K₂LiFeF₆ (space group C2); ML-r2SCAN+U; FM stabilisation energy against the most favourable competing order -3 meV per magnetic atom
ZrTi₆Fe₇Ge₈ (space group Fmmm); ML-r2SCAN; FM stabilisation energy against the most favourable competing order -8 meV per magnetic atom